# Approximate values from a learned model for materials that may not exist (not simulated directly)

monolayer ZrS3 on Cu(111); ML-r²SCAN+rVV10 with HSE06 band edges (remark: this method failed a lab check); Ec − EF at the interface: 0.15 eV
single-layer arsenene contacted by tungsten(100); ML-r²SCAN+rVV10 with HSE06 band edges (remark: this method failed a lab check); Ec − EF at the interface: 1.16 eV
monolayer MoSi2N4 on Ru(10-11); ML-r²SCAN+rVV10 with HSE06 band edges (remark: this method failed a lab check); Ec − EF at the interface: 0.09 eV
single-layer bismuth selenide contacted by zirconium silicon sulfide; ML-r²SCAN+rVV10 with HSE06 band edges (remark: this method failed a lab check); Ec − EF at the interface: -0.51 eV
single-layer molybdenum ditelluride contacted by molybdenum disilicide (110); ML-r²SCAN+rVV10 with HSE06 band edges (remark: this method failed a lab check); Ec − EF at the interface: 0.51 eV
single-layer lead iodide contacted by Td-WTe2; ML-r²SCAN+rVV10 with HSE06 band edges (remark: this method failed a lab check); Ec − EF at the interface: 0.41 eV
single-layer bismuth oxychloride contacted by graphite; ML-r²SCAN+rVV10 with HSE06 band edges (remark: this method failed a lab check); Ec − EF at the interface: -0.01 eV
single-layer MoSi2N4 contacted by silver(110); ML-r²SCAN+rVV10 with HSE06 band edges (remark: this method failed a lab check); Ec − EF at the interface: 0.03 eV
single-layer tin diselenide contacted by tungsten disilicide (110); ML-r²SCAN+rVV10 with HSE06 band edges (remark: this method failed a lab check); Ec − EF at the interface: 0.11 eV
single-layer platinum ditelluride contacted by graphite; ML-r²SCAN+rVV10 with HSE06 band edges (remark: this method failed a lab check); Ec − EF at the interface: 0.63 eV
single-layer tin monosulfide contacted by chromium(110); ML-r²SCAN+rVV10 with HSE06 band edges (remark: this method failed a lab check); Ec − EF at the interface: 0.96 eV
single-layer MoSSe (S side down) contacted by lead(111); ML-r²SCAN+rVV10 with HSE06 band edges (remark: this method failed a lab check); Ec − EF at the interface: 0.24 eV